Hf3Ge3Mo10S12O24 (space group C2/c); ML-r2SCAN; static dielectric constant 12.6
orthorhombic CuSc<sub>3</sub>O<sub>5</sub> (space group Pmn2<sub>1</sub>); ML-r²SCAN, with HSE06's ε∞; static dielectric constant 16.7
monoclinic ZrTi<sub>3</sub>V<sub>6</sub>S<sub>2</sub>O<sub>20</sub> (space group P2<sub>1</sub>); ML-PBEsol+U; static dielectric constant 20.2
monoclinic MgNiAlO<sub>4</sub> (space group C2/c); ML-r²SCAN+U and HSE06; static dielectric constant 9.1
Zn2PtO4 (space group Pbca); ML-r²SCANh; static dielectric constant 11.2
monoclinic lanthanum metaborate (LaB<sub>3</sub>O<sub>6</sub>) (space group C2/c); ML-r2SCAN; static dielectric constant 9.2
rhombohedral GeSiS<sub>4</sub> (space group R-3m); ML-r²SCAN and r²SCAN+rVV10; static dielectric constant 11.3
Ca2Ga3Fe2Bi3O13 (space group R3m); ML-HSE06; static dielectric constant 22.3